Estimates for ideal, clean interfaces

Compound & Functional & Remark & Interfacial work of separation [J/m2] \\
\hline
AlGaN2 (100) (Pmc21) [wurtzite (11-20)] on a MgS (100) (Fm-3m) substrate & ML-r2SCAN+rVV10 & - & 2.4 \\
MoO2 (100) (P21/c) on an IrF3 (10-14) (R-3c) substrate & ML-r2SCAN+rVV10 & this method failed a lab check: work of separation & 2.5 \\
InBi (001) (P4/nmm) on a Hf3Ge (100) (P42/n) substrate & ML-r2SCAN+rVV10 & - & 2 \\
P4/mmm NbIr(101) on P4/mbm Nb3Si2(110) & ML-r2SCAN+rVV10 & - & 4.6 \\
NaLuS2 (10-14) (R-3m) on a KO (110) (Cmce) substrate & ML-r2SCAN+rVV10 & - & 0.8 \\
R-3c Ni3C(10-14) on P6/mmm ThIr5(0001) & ML-r2SCAN+rVV10 & - & 4.6 \\
Cmcm V2B3(010) on Pnnm CuSe2(001) & ML-r2SCAN+rVV10 & - & 3.2 \\
MgAl2O4 (111) (Fd-3m) on an AgScO2 (0001) (R-3m) substrate & ML-r2SCAN+rVV10 & - & 3 \\
Sn (101) (I41/amd) on a Ge (111) (Fd-3m) substrate & ML-r2SCAN+rVV10 & this method failed a lab check: work of separation & 1.5 \\
interface between Sc (0001) and Mo2N (101) & ML-r2SCAN+rVV10 & this method has passed no lab check, and failed one on pairs that react & 4.4 \\
interface between RuAl (110) and 4H-structured SiC (11−20) & ML-r2SCAN+rVV10 & this method failed its lab check & 3.6 \\
Pd (100) (Fm-3m) on an Os (10-11) (P63/mmc) substrate & ML-r2SCAN+rVV10 & - & 5.1 \\